At the ML-r2SCAN+rVV10 with HSE06 band edges level, MgWO4 (010) with a Sn (100) overlayer shows a Schottky barrier Φn of 0.90 eV. According to ML-r2SCAN+rVV10 with HSE06 band edges, BaSO4 (100) with a La (001) overlayer has a Schottky barrier Φn of 1.92 eV.